Approximate values from a learned model for possibly hypothetical materials.

ML-r²SCAN gives IrCuGa2 (Fm-3m, No. 225) (remark: probably metallic, and in good metals electrons carry most of the heat) a minimum lattice thermal conductivity of 0.704 W m⁻¹ K⁻¹.

ML-r²SCAN gives Tm2CdGe2 (P4/mbm, No. 127) (remark: probably metallic, and in good metals electrons carry most of the heat) a minimum lattice thermal conductivity of 0.647 W m⁻¹ K⁻¹.

ML-r²SCAN gives Y2RuGa6 (P-3m1, No. 164) (remark: probably metallic, and in good metals electrons carry most of the heat) a minimum lattice thermal conductivity of 0.740 W m⁻¹ K⁻¹.

ML-r2SCAN+rVV10 predicts that Zn2Nb2Se5 (Pca21, No. 29) has a minimum lattice thermal conductivity of 0.636 W m⁻¹ K⁻¹.

ML-r²SCAN gives TlPaO3 (Fd-3m, No. 227) a minimum lattice thermal conductivity of 0.705 W m⁻¹ K⁻¹.

ML-r²SCAN gives La2NiSi3 (Fmmm) (remark: probably metallic, and in good metals electrons carry most of the heat) a minimum lattice thermal conductivity of 0.93 W m⁻¹ K⁻¹.

ML-r²SCAN gives BaIn2O4 (Fd-3m) a minimum lattice thermal conductivity of 0.764 W m⁻¹ K⁻¹.

ML-r²SCAN gives CaY3HfZr3Ge8 (P4mm) (remark: probably metallic, and in good metals electrons carry most of the heat) a minimum lattice thermal conductivity of 0.790 W m⁻¹ K⁻¹.

ML-r²SCAN predicts that Zn3Cu8Ni3C2 (P4/mmm, No. 123) (remark: probably metallic, and in good metals electrons carry most of the heat) has a minimum lattice thermal conductivity of 1.20 W m⁻¹ K⁻¹.

ML-r²SCAN predicts that CsCO2F (Pnma, No. 62) has a minimum lattice thermal conductivity of 0.440 W m⁻¹ K⁻¹.

ML-r²SCAN gives Sr3NiGa3 (C2/m, No. 12) (remark: probably metallic, and in good metals electrons carry most of the heat) a minimum lattice thermal conductivity of 0.455 W m⁻¹ K⁻¹.

ML-r²SCAN predicts that Lu3Al (Pm-3m, No. 221) (remark: probably metallic, and in good metals electrons carry most of the heat) has a minimum lattice thermal conductivity of 0.507 W m⁻¹ K⁻¹.

ML-r²SCAN predicts that Hf2RhAu3 (P4mm) (remark: probably metallic, and in good metals electrons carry most of the heat) has a minimum lattice thermal conductivity of 0.612 W m⁻¹ K⁻¹.

ML-r²SCAN predicts that Hf29Si7Ge21B (R3m, No. 160) (remark: probably metallic, and in good metals electrons carry most of the heat) has a minimum lattice thermal conductivity of 0.85 W m⁻¹ K⁻¹.

ML-r²SCAN predicts that Sr3Ge7Al2 (R-3m, No. 166) (remark: probably metallic, and in good metals electrons carry most of the heat) has a minimum lattice thermal conductivity of 0.658 W m⁻¹ K⁻¹.

ML-r²SCAN predicts that NaY(SeO3)2 (P21/c, No. 14) has a minimum lattice thermal conductivity of 0.87 W m⁻¹ K⁻¹.